Estimates, from a fitted model

Columns: ML-estimated lattice thermal conductivity [W/m·K]; ML-estimated bulk modulus K [GPa]; ML-estimated linear expansion coefficient [10⁻⁶ K⁻¹]
Ga3Ni4Se | 2.8 117 15
ScAsSn (F-43m, no. 216) | 5.2 75 14
GaSiTe3 | 1.5 32.9 14
Ti5Fe0.18Sb2.82 | 4.1 114 12
Sr3S2Te | 5.8 48.2 14
SMg2Te3 | 3.1 43.9 15
Sm2Ni2BiSb2 | 1.7 86 14
Ca1.06Ni12.94P7 | 3.5 173 13
Zr5CuSb3 | 4.8 116 10
BaCa2As2 | 2.6 35.5 14
NaFeP (P4/nmm) | 6.9 56 21
Cr2NbTe4 | 2.0 48.1 11
Sr0.14Tl0.86Se | 0.47 29.1 18
MgV2S4 | 9 85 9
PtF | 10 81 13
Ho2Sc2Si3Sn2Mo5 | 5.9 134 9
Sb0.665As0.285Se | 0.49 35.9 19
Hg3Sb1.275As0.225Bi0.49Te0.01 | 0.30 43.0 19
As6PdRu | 4.4 111 9
Eu5Zn3Sn5As12 | 1.9 52 12
Ba3GeTe | 0.60 27.2 16
Ge2Sn3Bi9Sb3S25 | 0.73 37.0 13
Er3.95Ho0.05Ru2In0.98Ge4 | 2.6 104 12
ZnCuN | 6.9 125 11